Formula & Symmetry & System & Functional & VBM depth below vacuum [eV] \\
\hline
AsC8N38Pb2Y27 & Pnma, no. 62 & (001)-oriented surface, from the bulk band edges & ML-r²SCAN & 3.92 \\